ML estimates for possibly hypothetical materials (not simulated directly):

Rb2CuTe (space group Cmcm) by ML-r2SCAN+rVV10 -> bulk modulus 14.7 GPa
amorphous As85Ti15 oxide by ML-r2SCAN+rVV10 (remark: a learned potential made the glass) -> Young's modulus 48.5 GPa
Tl2CrAs2PS8 (space group R-3m) by ML-DFT-r2SCAN -> shear modulus 11.7 GPa
La2GaN3 (space group C2/c, no. 15) by ML-DFT-r2SCAN -> shear modulus 64 GPa
film of I4/mcm CuAl2 (101) on I41/amd ZrSiO4 (110) by ML-r2SCAN+rVV10 with HSE06 band edges (remark: this method failed a lab check) -> electron barrier 1.36 eV
Nb3MnRu4 (space group Pmmm) by ML-DFT-r2SCAN -> bulk modulus 232 GPa
ThPtAg (space group I4/mcm, no. 140) by ML-DFT-r2SCAN -> bulk modulus 117 GPa
Co2N (space group P-31m, no. 162) by ML-DFT-r2SCAN (remark: without LO-TO splitting) -> highest zone-center phonon 604 cm-1
junction between CdSe and InAs, pseudomorphic on AlAs0.25Sb0.75(001) by ML-HSE06+SOC (remark: this method failed a lab check) -> hole barrier from the first layer into the second -0.79 eV
SrPbHgO2Cl2 (space group Cm) by ML-DFT-r2SCAN -> electron effective mass 0.90 m_e
Ba2GaCuTe7As2 (space group Pmn21) by ML-DFT-r2SCAN -> formation energy -0.71 eV/atom
film of R-3 TiNb3O6 (10-11) on P63/mmc BN (0001) by ML-r2SCAN+rVV10 with HSE06 band edges -> valence offset (film less substrate) 1.64 eV